Calculated results with some random noise added

alpha-Al2O3 [R-3c], nearest-neighbor pair of a V_O vacancy and C in place of one Al atom / approximate HSE06 (remark: C_Al–v_O(+3) may not be converged; C_Al–v_O can rearrange into a lower defect) / energy of the +3/+1 transition above the valence band top 3.18 eV
monoclinic HfO2, Ca on Hf's site next to Nb on Hf's site / approximate HSE06 / energy of the -1/-2 transition above the valence band top 3.99 eV
4H-SiC, Cl in place of one C atom next to a C vacancy / approximate HSE06 (remark: Cl_C–v_C(+5) may not be converged; Cl_C–v_C(+4) may not be converged) / transition level above valence band (+5/+4) -0.41 eV